Formula & Space group & Theory & Elastic stiffness constant C33 [GPa] \\
\hline
WMnSr₄O₈ & Cmmm, no. 65 & ML-r2SCAN+U & 210 \\
HfLa2C2 & Immm & ML-DFT-r2SCAN & 143 \\
LiBa2BiTe & P63/mmc & ML-DFT-r2SCAN & 52 \\
Mg4Ag11Be & Cmcm & ML-DFT-r2SCAN & 134 \\
C₁₂H₁₅Cl₂O₄P & P2₁, no. 4 & ML-r2SCAN+rVV10 & 18 \\
Cr₉SiGe₂W₆ & Pmmm, no. 47 & ML-DFT-r2SCAN & 432 \\
GeTh₂Te₄ & C2/m, no. 12 & ML-r2SCAN+rVV10 & 71 \\
ZrAuAl & P-62c & ML-DFT-r2SCAN & 208 \\
ZrPbCs₂Se₄ & C2/c, no. 15 & ML-r2SCAN+rVV10 & 48 \\
GaAu₂NiMg₄ & R3̄m, no. 166 & ML-DFT-r2SCAN & 146 \\
Co₃Cs₂S₄ & P6₃/mmc, no. 194 & ML-r2SCAN+rVV10 & 54 \\
NbCu₂EuCa₂O₈ & I4/mcm, no. 140 & ML-DFT-r2SCAN & 198 \\
La6GaIn & I4/mmm & ML-DFT-r2SCAN & 48 \\
Y3Ni2Al9 & Immm & ML-DFT-r2SCAN & 181 \\
Sn₅P₄S & I4/mmm, no. 139 & ML-DFT-r2SCAN & 157 \\
GaPd₂Ca₂ & Pmm2, no. 25 & ML-DFT-r2SCAN & 96 \\